To the reader: each result here is what a machine-learned model estimates the named functional would give, not a calculation or measurement. Some random noise has been added.

Applied to an extra Mo atom between lattice sites in the interfacial region of Hf3Ge2/Si(001) (remark: an idealized interface), ML-predicted r²SCAN gives the segregation energy (negative when the best interface site is more stable than a site inside the semiconductor) as -2.8 eV.
When the HfTiO4/Si(001) interface with a single Bi atom replacing Si (remark: an idealized interface; a learned potential made the glass) is treated with ML-predicted r²SCAN, the segregation energy (minimum dopant energy over interface sites minus its energy within the semiconductor) is -0.85 eV.
What does ML-predicted HSE give for the binding energy (energy cost of separating the pair) for neutral pair from neutral constituents of a W interstitial defect neighboring S on a lattice site (W_i–S_Si) in Si? about 0.9 eV.
Density functional theory with ML-predicted HSE puts the binding energy (positive if they attract) (between neutral defects) for the hydrogen interstitial next to a substitutional bismuth dopant in germanium at 0.2 eV.
Note that the ML-predicted r²SCAN segregation energy (energy change on moving the dopant from inside the semiconductor to its most stable interface site) for an interface between Hf0.5Zr0.5O1.45N0.36 and Si(001) containing a single Nb interstitial (remark: an idealized interface; a learned potential made the glass) is -1.9 eV.
Note that the ML-predicted r²SCAN best-site segregation energy for one Cr atom in an interstitial position at an interface site in the Pt2Si/Si(110) stack (remark: an idealized interface) is about -1.31 eV.
Using ML-predicted r²SCAN, we find that the relaxed film-substrate work of separation for the Ru(0001)-on-BaO-terminated cubic perovskite-type BaSnO3(001) interface carrying 0.59 ML of O (remark: not checked against measurements) is about 0.02 J m-2.
The ML-predicted r²SCAN result for the relaxed work of separation (impurity left on the energetically preferred surface) of the TiN(001)/Ti-terminated 312 MAX-type Ti3AlC2(0001) stack with 11.3 S atoms per square nanometre between the layers (remark: not checked against measurements) is 1.0 J m-2.
Turning to H on Si's site next to Mo on Si's site in diamond cubic Si (Fd-3m), the ML-predicted HSE pairing energy (neutral defects, isolated defects minus complex) amounts to about 2.3 eV.
System: an interstitial Cu atom bound to a single As4V defect in Ge (remark: all defects neutral); functional: ML-predicted HSE; binding energy of the added interstitial: 2.88 eV.
